A fitted model's guesses for materials that may not exist (not calculations)

Formula  Functional  Unrelaxed separation energy per unit area [J/m2]
monolayer WSSe (Se side down) on Au(100)  ML-r2SCAN+rVV10  0.67
VS$_{2}$ contact to 1L-WSe$_{2}$  ML-r2SCAN+rVV10  0.35
As(0001) contact to 1L-Bi$_{2}$Te$_{3}$  ML-r2SCAN+rVV10  0.28
monolayer WSSe (Se side down) on Al(110)  ML-r2SCAN+rVV10  0.48